Properties predicted by machine learning:

Calculations on rhombohedral Cd$_2$In$_3$Sn$_3$O$_{12}$ (R3) with ML-r²SCAN (remark: without LO-TO splitting) yield a highest zone-center phonon frequency of 611 cm-1. Calculations on monoclinic ZnNiP$_2$S$_6$ (C2) with ML-r²SCAN+rVV10 (remark: without LO-TO splitting) yield a highest zone-center phonon frequency of 586 cm-1. Calculations on triclinic Hf$_3$Nb$_4$AsP (P1) with ML-r²SCAN (remark: without LO-TO splitting) yield a highest zone-center phonon frequency of 340 cm-1. With ML-r²SCAN, we obtain for orthorhombic copper(II) sulphide (CuS) (Cmcm) (remark: without LO-TO splitting) a highest zone-center phonon frequency of 408 cm-1. Calculations on CaCdSiS4 (Ama2) with ML-r²SCAN+rVV10 (remark: without LO-TO splitting) yield a highest zone-center phonon frequency of 558 cm-1. Calculations on monoclinic BaFeF$_5$ (C2/c) with ML-r²SCAN+U (remark: without LO-TO splitting) yield a highest zone-center phonon frequency of 568 cm-1. Calculations on triclinic ScAlTiO$_5$ (P-1) with ML-r²SCAN (remark: without LO-TO splitting) yield a highest zone-center phonon frequency of 831 cm-1. Calculations on triclinic Ba$_2$SrCa$_2$Ag (P-1) with ML-r²SCAN (remark: without LO-TO splitting) yield a highest zone-center phonon frequency of 149 cm-1. With ML-r²SCAN, we obtain for trigonal LaRhTeO$_6$ (P-31c) (remark: without LO-TO splitting) a highest zone-center phonon frequency of 702 cm-1. With ML-r²SCAN, we obtain for hexagonal Cs$_7$RbCl$_8$O$_{24}$ (P-6c2) (remark: without LO-TO splitting) a highest zone-center phonon frequency of 1091 cm-1. Calculations on cubic In$_2$MgS$_4$ (Fd-3m) with ML-r²SCAN+rVV10 (remark: without LO-TO splitting) yield a highest zone-center phonon frequency of 362 cm-1. Calculations on CoAuO2 (P63/mmc) with ML-r²SCAN+rVV10 (remark: without LO-TO splitting) yield a highest zone-center phonon frequency of 707 cm-1. Calculations on trigonal tribarium diarsenate (Ba$_3$(AsO$_4$)$_2$) (P-3) with ML-r²SCAN (remark: without LO-TO splitting) yield a highest zone-center phonon frequency of 859 cm-1. Calculations on monoclinic Rb$_3$PaO$_4$(OH)$_2$·3H$_2$O (C2/c) with ML-r²SCAN (remark: without LO-TO splitting) yield a highest zone-center phonon frequency of 3775 cm-1. Calculations on CeMn3Cd2Si3Sb7O24 (C2/m) with ML-r²SCAN+U (remark: without LO-TO splitting) yield a highest zone-center phonon frequency of 994 cm-1. Calculations on tetragonal Ga$_2$MnTiO$_6$ (I4/mcm) with ML-r²SCAN+U (remark: without LO-TO splitting) yield a highest zone-center phonon frequency of 805 cm-1. Calculations on Rb2PdI2Cl4 (I4/mmm) with ML-r²SCAN+rVV10 (remark: without LO-TO splitting) yield a highest zone-center phonon frequency of 335 cm-1. With ML-r²SCAN, we obtain for hexagonal LaGdCo$_6$O$_{12}$ (P-6c2) (remark: without LO-TO splitting) a highest zone-center phonon frequency of 699 cm-1. With ML-PBE0, we obtain for orthorhombic FePtO$_3$ (Cmcm) (remark: without LO-TO splitting) a highest zone-center phonon frequency of 703 cm-1. Calculations on monoclinic Li$_2$ZnSiTe$_3$S (Cm) with ML-r²SCAN (remark: without LO-TO splitting) yield a highest zone-center phonon frequency of 474 cm-1. With ML-r²SCAN, we obtain for monoclinic BaYBO$_4$ (P2$_1$/m) (remark: without LO-TO splitting) a highest zone-center phonon frequency of 965 cm-1. Calculations on Cs2Gd6N2Te7 (C2/m) with ML-r²SCAN+rVV10 (remark: without LO-TO splitting) yield a highest zone-center phonon frequency of 549 cm-1. With ML-r²SCAN+rVV10, we obtain for monoclinic SrLaAgS$_3$ (P2$_1$/m) (remark: without LO-TO splitting) a highest zone-center phonon frequency of 271 cm-1. Calculations on tetragonal GaFe$_9$H$_6$O$_{18}$ (P-4) with ML-r²SCAN+U (remark: without LO-TO splitting) yield a highest zone-center phonon frequency of 3190 cm-1. Calculations on tetragonal Sn$_4$Zr$_3$GeO$_{12}$ (P4/mmm) with ML-HSE06 (remark: without LO-TO splitting) yield a highest zone-center phonon frequency of 795 cm-1. With ML-r²SCAN+U, we obtain for tetragonal LiMgVF$_6$ (P4$_2$nm) (remark: without LO-TO splitting) a highest zone-center phonon frequency of 621 cm-1. With ML-r²SCAN, we obtain for rhombohedral Ba$_3$MgTiO$_6$ (R-3c) (remark: without LO-TO splitting) a highest zone-center phonon frequency of 620 cm-1. With ML-r²SCAN+rVV10, we obtain for orthorhombic Cs$_3$ScAs$_2$ (Cmce) (remark: without LO-TO splitting) a highest zone-center phonon frequency of 294 cm-1. Calculations on Sr4PbCeO8 (P2/m) with ML-r²SCAN (remark: without LO-TO splitting) yield a highest zone-center phonon frequency of 596 cm-1. With ML-r²SCAN+rVV10, we obtain for tetragonal Zn$_2$SiSe$_4$ (I-4) (remark: without LO-TO splitting) a highest zone-center phonon frequency of 423 cm-1. With ML-r²SCAN, we obtain for BaIn3Ge (I4mm) (remark: without LO-TO splitting) a highest zone-center phonon frequency of 193 cm-1. Calculations on K3Ca2RuO6 (C2/m) with ML-r²SCAN (remark: without LO-TO splitting) yield a highest zone-center phonon frequency of 592 cm-1.